Surrogate-model predictions

Calculations on a Hf2Si (101) [I4/mcm]/TmMg (100) [Pm-3m] junction with estimated r2SCAN+rVV10 yield a work per unit area to separate the interface into two free surfaces of 2.76 J/m².